Estimates for ideal, clean interfaces

{"formula": "tetragonal ZrSiSe(001) grown on rhombohedral TeO₃(01-12)", "xc": "ML-r2SCAN+rVV10", "remark": "this method failed a lab check: work of separation", "ideal work of separation [J m-2]": 1.12}
{"formula": "tetragonal Y₂BiO₂(101) grown on hexagonal Hf₅Si₃(0001)", "xc": "ML-r2SCAN+rVV10", "ideal work of separation [J m-2]": 2.25}
{"formula": "Pm-3m HoMg(110) on I4/mmm OsAl2(101)", "xc": "ML-r2SCAN+rVV10", "remark": "this method failed a lab check: work of separation", "ideal work of separation [J m-2]": 2.99}
{"formula": "Pmmn CuTe(001) on I4/mmm SrGa4(112)", "xc": "ML-r2SCAN+rVV10", "ideal work of separation [J m-2]": 0.62}